Surrogate-model predictions

At the estimated r2SCAN level, diffusing C interstitials in the +2 charge state in SnO (P4/nmm) (tetragonal) shows a kinetic barrier to long-range diffusion of 1.07 eV.

According to ML-HSE06, a complex of rhenium at a zirconium site and a missing oxygen atom in zircon-type ZrSiO4 (remark: shallow levels aren't counted) has a ε(0/-1) referenced to the valence band edge of 5 eV.

According to estimated r2SCAN, interstitial selenium diffusion in AlN (P63mc) (wurtzite, charge -2) has a migration barrier of 1.25 eV.

According to surrogate HSE06, the nearest-neighbour configuration of O at a site normally held by C and Ni at an interstitial site in diamond (C) has a binding energy (positive if they attract) (Fermi level at mid-gap) of 2.72 eV.

At the ML-HSE06 level, C on Si's site next to Te on N's site in beta-Si3N4 (P63/m) shows a binding energy (positive if they attract) (C_Si(-1) + Te_N(+1) → C_Si–Te_N(0)) of 3.09 eV.

According to ML-predicted HSE06, a nearest-neighbor pair of an extra, interstitial lithium atom and a F_O substitution in wurtzite ZnO (P63mc) has a binding energy (positive if they attract) (between neutral defects) of -0.54 eV.

At the ML-estimated HSE06 level, Lu on Mo's site next to Mg on Mo's site in molybdenite (MoS2) (P63/mmc) shows a neutral-state association energy of 0.83 eV.

At the ML-estimated r2SCAN level, interstitial Mn atoms with charge +2 in rhombohedral LaAlO3 shows a migration enthalpy of 1.42 eV.

According to ML-estimated HSE06, Ca on In's site next to Sr on Ga's site in crystalline InGaZnO4, with Ga and Zn ordered in rows (remark: shallow levels aren't counted) has a transition level below conduction band (+1/0) of 2.62 eV.

At the surrogate HSE06 level, one P atom in place of a host O atom next to C on the N sublattice in sinoite (Si2N2O) (remark: shallow levels aren't counted) shows a transition level below conduction band (+2/+1) of 5.85 eV.

According to ML-predicted HSE06, an interstitial Cu atom in the first coordination shell of the V_O defect in monoclinic HfO2 has a binding energy, neutral complex from neutral partners of 1.71 eV.

According to ML-HSE06, the 1NN complex of Zn at a site normally held by Si with a single Si atom replacing Hf in hafnon (HfSiO4) has a neutral complex dissociation energy of 1.27 eV.